| crystal | symmetry | theory | r2SCAN band gap with spin-orbit coupling [eV] |
|---|---|---|---|
| KCdPO4 | Pnma, No. 62 | ML-r2SCAN + SOC | 3.73 |
| Li4In3BiO8 | R-3m, No. 166 | ML-r2SCAN + SOC | 2.24 |
| ordered KSe0.5S0.5 | P-6m2, No. 187 | ML-r2SCAN + SOC | 1.14 |
| Ra6Al2In4S15 | Immm | ML-r2SCAN + SOC | 1.81 |
| Ag3VSe4 | P-43m, No. 215 | ML-r2SCAN + SOC | 0.76 |
| ordered LiIn0.5Ga0.5SeS | P3, No. 143 | ML-r2SCAN + SOC | 2.44 |
| ordered Cs0.5Na0.5TaSe1.5S1.5 | C2/c, No. 15 | ML-r2SCAN + SOC | 1.50 |
| AgB5Se8 | Pm-3n, No. 223 | ML-r2SCAN + SOC | 1.80 |
| CsIF6 | R-3 | ML-r2SCAN + SOC | 4.05 |
| AcHBrCl | R3m, No. 160 | ML-r2SCAN + SOC | 4.76 |
| Tl2ScAlCl6 | R-3 | ML-r2SCAN + SOC | 2.47 |
| C20K26FCsO2 | P1, No. 1 | ML-r2SCAN + SOC | 1.34 |
| K2NaCeCl7 | R3, No. 146 | ML-r2SCAN + SOC | 1.77 |
| Sr3Se2S | P-3m1, No. 164 | ML-r2SCAN + SOC | 2.53 |
| Ca3NiTe4 | Cmmm | ML-r2SCAN + SOC | 0.62 |
| BaMg2(PO4)2 | R-3, No. 148 | ML-r2SCAN + SOC | 6.27 |
| Ba4CuInSe6 | P2_1/c, No. 14 | ML-r2SCAN + SOC | 1.50 |
| CdTlGaTe2Se2 | C2/c, No. 15 | ML-r2SCAN + SOC | 0.55 |
| MnAlTi5TaO16 | P-1, No. 2 | ML-r2SCAN + SOC | 1.80 |
| CaZrTa2O6 | Pmmm, No. 47 | ML-r2SCAN + SOC | 0.68 |
| Ba3As4 | Fdd2, No. 43 | ML-r2SCAN + SOC | 0.69 |
| LiHF2 (lithium bifluoride) | I4/mcm, No. 140 | ML-r2SCAN + SOC | 8.42 |
| K2Zn(PoO3)2 | R-3m, No. 166 | ML-r2SCAN + SOC | 2.99 |
| Cs2Li2TiTe4 | I-42m | ML-r2SCAN + SOC | 1.51 |